Calculated results with some random noise added

[approximate r2SCAN] Sc2O3 in Ia-3, migration of interstitial Ni, bixbyite, charge +2, unpaired electrons: 2: migration barrier (in all three dimensions) = 1.64 eV
[approximate r2SCAN] BAs in F-43m, P migration by the vacancy mechanism, zinc-blende, on As's site, paired with a vacancy of As, charge -1, unpaired electrons: 2 (remark: In r2SCAN the search met a form with two or more host atoms on other elements' sites, 4.1 eV under the path's top): hopping barrier for long-range diffusion (in all three dimensions) = 6.14 eV
[approximate r2SCAN] CaF2, interstitial Zn atom [+2], fluorite-type: activation energy for migration (in all three dimensions) = 1.95 eV
[approximate r2SCAN] YF3, P in interstitial configuration in charge state +5, orthorhombic (remark: 1 of the search's elastic bands or relaxations gave no result, which could hide a lower path): hopping barrier for long-range diffusion (along [0 1 0]) = 2.78 eV